# A fitted model's guesses for materials that may not exist (not calculations)

crystal & theory & remark & threshold voltage shift ΔV$_{th}$ [V] \\
\hline
amorphous SiO2/HfO2 with an oxide layer of 75% Mg and 25% Al & ML-DFT (r2SCAN) & a learned potential made the glass; this method failed a lab check; the HfO2 is largely crystalline & -0.254 \\